Crystal  Symmetry  Case  Functional  Remark  Result
Zn3Cu electrode on a-ZrO2  -  -  ML-DFT-r2SCAN  a learned potential made the glass  unrelaxed work of separation 0.85 J/m²
glassy lanthanum-aluminum-selenium (71 at.% La, 16 at.% Al and 13 at.% Se)  -  -  ML-r2SCAN+rVV10  a learned potential made the glass  Young's modulus 36.5 GPa
(11-23)-oriented Mo6 N2 Pt1 Zn3 surface  R32, rhombohedral  -  ML-RPBE  -  adsorption energy of CO by RPBE -1.80 eV
melt-quenched amorphous iron-silicon-phosphorus (83 at.% Fe, 7 at.% Si and 10 at.% P)  -  -  ML-DFT-r2SCAN  a learned potential made the glass  formation energy -0.06 eV/atom
Sc6Mg2C  Fm-3m  -  ML-DFT-r2SCAN  -  estimated band gap 0.00 eV
(111)-oriented Co1 Zn1 surface  Pm-3m, cubic  -  an ML model of the study of adsorption in HSE06 (starting from r2SCAN's structures)  -  adsorption energy of S by HSE06 -1.78 eV
Ni12Sn3Te  P4/mmm  -  ML-r2SCAN, quasi-harmonic to first order  -  mean linear thermal expansion at 300 K by r2SCAN 12.8 10⁻⁶/K
Ca1 I3 Na1  Pnma, orthorhombic  -  ML-r2SCAN+rVV10  -  electron effective mass 0.98 electron masses
(001)-oriented Tl1 V1 Zr1 surface  P4/nmm, tetragonal  -  ML-RPBE  -  adsorption energy of OH by RPBE 0.19 eV
Cu(001)/TiSi2(001) (C49 structure)  -  -  ML-r2SCAN+rVV10  this method failed a lab check  work of separation 3.20 J/m²
(10-11)-oriented Co8 Sn1 surface  R-3, rhombohedral  -  ML-DFT-PBEsol  -  surface energy 2.15 J/m²
Ca0.5Ba0.5HfO3/PbSn0.75Hf0.25O3 heterojunction, coherently strained to (001)-oriented Ba0.5Pb0.5TiO3  -  -  an ML model of a dielectric-dependent hybrid+SOC  this method failed a lab check  hole barrier from the first layer into the second -0.91 eV
LaRh2 on CdSe(000-1)  -  -  ML-DFT-r2SCAN  -  interface energy -0.60 J/m²
amorphous Ge25Si11Se56S8  -  -  an ML model of a learned potential  -  density 3.67 g/cm³
(011)-oriented Mg1 Ni1 O5 Y2 surface  Immm, orthorhombic  from the bulk band edges  ML-DFT-HSE06  -  ionization energy 4.73 eV
amorphous Ba58Ta21S21 oxide  -  -  ML-DFT-r2SCAN  a learned potential made the glass  static dielectric constant 12.6
glassy silicon-arsenic-selenium (13 at.% Si, 15 at.% As and 72 at.% Se)  -  -  ML-DFT-HSE06  a learned potential made the glass  estimated gap without tail states 2.44 eV
Se2 Sr1  C2221, orthorhombic  -  ML-DFT-HSE06  -  estimated band gap 1.40 eV
Fe5Si  P4/mmm  (113) surface  ML-DFT-r2SCAN  -  surface energy 2.36 J/m²
(101)-oriented strontium selenite surface  P21/m, monoclinic  from the bulk band edges  ML-DFT-HSE06  -  ionization energy 6.78 eV
glassy Si21.6Ti12.7O60.5N5.3  -  -  ML-r2SCAN with HSE06's shift  a learned potential made the glass; this method failed a lab check  estimated Tauc gap 4.22 eV
(11-2)-oriented As1 La1 Se4 surface  P21/c, monoclinic  -  ML-DFT-r2SCAN  -  ionization energy 5.84 eV
La3 Mg4 Mn6 O22 Sn3  P-1, triclinic  -  ML-HSE06, on the structure from r2SCAN+U  -  electronic permittivity 4.50
Cl6 Li1 Pt1 Rb1  Pnn2, orthorhombic  -  ML-r2SCAN+rVV10  -  formation energy -1.39 eV per atom
filled skutterudite PrRu4P12  -  -  ML-DFT-r2SCAN  -  shear modulus 111 GPa
P-6m2 WN(0001) on I-42m Cu2CdSnTe4(001)  -  -  ML-r2SCAN+rVV10  this method failed a lab check  work of separation 2.49 J/m²
AuGa2/ZnS(001) interface  -  -  ML-DFT-r2SCAN  -  interface energy 0.66 J/m²
Ag17In9  Cm  Ag and In on each other's sites, charge: 0  ML-DFT-r2SCAN  -  energy to exchange two nearby atoms -0.03 eV
Ni6HSnB4  Cm  -  ML-DFT-r2SCAN  -  bulk modulus 202 GPa
α-FeSi2 on Cd2SeTe(001)  -  -  ML-DFT-r2SCAN  -  interface energy 1.77 J/m²
(10-10)-oriented Cu1 Ge1 O12 Ru3 Sr3 surface  P63/mmc, hexagonal  -  ML-DFT-r2SCAN  -  adsorption energy of H by r2SCAN -1.17 eV
glassy silicon-arsenic-tellurium (8 at.% Si, 35 at.% As and 57 at.% Te)  -  -  ML-r2SCAN+rVV10  a learned potential made the glass  density 5.13 g/cm³